{"compound": "MnNb2V3", "space_group": "#166", "method": "ML-HSE06 hybrid DFT", "predicted energy band gap [eV]": 0.00}
{"compound": "GaMg4Sc5", "space_group": "#123", "method": "ML-r2SCAN meta-GGA", "Drude plasma frequency [eV]": 3.02}
{"compound": "Fr2K2HgSb2", "space_group": "Cmcm", "method": "ML-r²SCAN+rVV10, quasi-harmonic to first order", "r²SCAN orientation-averaged coefficient of linear thermal expansion at 300 K [ppm/°C]": 29.0}
{"compound": "Cs3F8FeMn", "space_group": "#176", "method": "ML-r2SCAN meta-GGA", "K_0 [GPa]": 33.0}
{"compound": "InGaP2(100) [zincblende (110)] with an AlSb(110) overlayer", "method": "ML-r²SCAN+rVV10 with HSE06 band edges", "band offset VBM(AlSb) − VBM(InGaP2) [eV]": 0.34}
{"compound": "Pd4S(001) on top of ZrC(100)", "method": "ML-r²SCAN+rVV10", "remark": "this method failed a lab check", "separation work [J/m2]": 3.23}
{"compound": "amorphous Te40Sn15In9S36", "method": "ML-r²SCAN with HSE06's shift", "remark": "a learned potential made the glass; this method failed a lab check", "predicted optical band gap (Tauc) [eV]": 0.56}
{"compound": "ScSn2/Ge(111) stack", "method": "ML-r2SCAN meta-GGA", "energy per unit interface area [J/m2]": 0.23}
{"compound": "C11H12O2", "space_group": "P-1", "system": "H on C's site, in the growth that favours it most", "method": "ML-r²SCAN with HSE06 band edges", "remark": "further charges may be stable", "defect formation energy at mid-gap [eV]": 1.14}
{"compound": "largely disordered CrZr on amorphous HfO2 with 7 O/nm² between them", "method": "ML-r2SCAN meta-GGA", "remark": "a learned potential made the glass; this method failed a lab check", "Φ_m,eff [eV]": 3.60}
{"compound": "Pd8SbY2", "space_group": "#38", "method": "ML-r2SCAN meta-GGA", "E_form [eV/atom]": -0.71}
{"compound": "hexagonal Si3N4(10-10) covered by ScB2(0001)", "method": "ML-r²SCAN+rVV10 with HSE06 band edges", "remark": "this method failed a lab check", "n-type SBH [eV]": 3.07}